At the ML-r²SCAN level, the (21-31) surface of Li2MnSnS4 (space group P3m1) shows a surface energy of 0.43 J/m2.
At the ML-r²SCAN level, a (0001)-oriented Bi<sub>2</sub>N surface (space group P-31m) shows a surface energy of 0.09 J/m2.
At the ML-r²SCAN level, a (110)-oriented CoNi<sub>2</sub>C surface (space group Pnma) shows a surface energy of 2.13 J/m2.
At the ML-r²SCAN+rVV10 level, the (101) surface of Rb5Ag42 (space group P4/mmm) shows a surface energy of 0.78 J/m2.
At the ML-r²SCAN level, a (010)-oriented La<sub>3</sub>Pu<sub>2</sub>O<sub>10</sub> surface (space group C2/m) shows a surface energy of 0.94 J/m2.
According to ML-r²SCAN, a (102)-oriented Zn<sub>2</sub>AuAlS<sub>4</sub> surface (space group I-42m) has a surface energy of 0.47 J/m2.
According to ML-r²SCAN, a (10-11)-oriented FeCo<sub>6</sub>Os surface (space group P-6m2) has a surface energy of 2.58 J/m2.
According to ML-r²SCAN, a (010)-oriented FePO<sub>4</sub> surface (space group I222) has a surface energy of 0.65 J/m2.
According to ML-r²SCAN+rVV10, a (110)-oriented LaOs<sub>2</sub>SiAu surface (space group Cmcm) has a surface energy of 1.81 J/m2.
At the ML-r²SCAN level, a (10-10)-oriented AlMo<sub>2</sub>N<sub>5</sub> surface (space group P6<sub>3</sub>/mmc) shows a surface energy of 1.42 J/m2.
At the ML-r²SCAN level, a (131)-oriented Zr<sub>2</sub>Nb<sub>6</sub>GaC<sub>2</sub> surface (space group Cmmm) shows a surface energy of 2.28 J/m2.
According to ML-r²SCAN, a (100)-oriented Ca<sub>2</sub>Cu<sub>7</sub>Ga surface (space group P-4m2) has a surface energy of 1.14 J/m2.